These calculated values have been blurred a little, so none is exact

approximate r2SCAN gives Zr migration by the vacancy mechanism in TiO2 in I41/amd (anatase, on Ti's site, paired with a vacancy of Ti, charge -4) (remark: The r2SCAN search in 96 sites also met a path whose top is at only about 2.0 eV) a migration barrier in all three dimensions of 2.12 eV.

approximate r2SCAN predicts that diffusion of oxygen-site nitrogen via oxygen vacancies in θ-aluminium oxide (singly negative) (remark: At the highest saddle the closed shell isn't the lowest electronic state) has a migration energy along [0 1 0] of 4.65 eV.

approximate r2SCAN gives magnesium hopping between interstitial positions in orthorhombic yttrium trifluoride (doubly positive) a migration energy along [0 1 0] of 1.9 eV.

approximate HSE06 predicts that diffusion of silicon-site tin via silicon vacancies in 4H-silicon carbide (net charge 0, unpaired electrons: 2) has a migration barrier within the (0 0 1) plane of 6.32 eV.

approximate r2SCAN gives Si migration by the interstitial mechanism in GeO2 in P3121 (α-quartz, charge 0) (remark: r2SCAN's barrier changed by +0.45 eV from the smaller supercell to the larger, so it may not be converged in the cell's size; In r2SCAN a form with the displaced host atom further from the guest, or the host further rearranged, lies up to 0.1 eV below the lowest compact form; At the highest saddle the closed shell isn't the lowest electronic state) a migration barrier in all three dimensions of 3.3 eV.